# Surrogate-model predictions (not calculations)

With ML-r²SCAN, we obtain for Lu3CTe2 [Immm] a room-temperature resistivity of 52 μΩ cm. With ML-r²SCAN, we obtain for Zr3GaTe2 [P63/mmc] a room-temperature resistivity of 52 μΩ cm. Calculations on GaSr3O2 [Cmcm] with ML-r²SCAN yield a room-temperature resistivity of 58 μΩ cm. Calculations on ScMgCd4Al4Ge4 [P3m1] with ML-r²SCAN yield a room-temperature resistivity of 19.9 μΩ cm. With ML-r²SCAN, we obtain for ScAg2Bi3Sb2 [P4/nmm] a room-temperature resistivity of 40.6 μΩ cm. Calculations on Li6ZnCo2C21 [Cmmm] with ML-r²SCAN yield a room-temperature resistivity of 7.3 μΩ cm. With ML-r²SCAN, we obtain for ScAlV12In2 [P21/m] a room-temperature resistivity of 203 μΩ cm. Calculations on AlTaZr [Imma] with ML-PBEsol + SOC yield a room-temperature resistivity of 48 μΩ cm.